Estimates, from a fitted model

CdN2Si? ML-estimated Debye temperature is 512 kelvin.
At ambient conditions the ML-estimated Debye temperature of La7Pt3 is 150 K.
In addition, the ML-estimated Debye temperature θ_D of SrPdSb is 224 kelvins.
The room-temperature ML-estimated θ_D for Pr(Sb3Co)4 is approximately 300 K.
<!-- FeMg2 ML-estimated Debye temperature: 345 K -->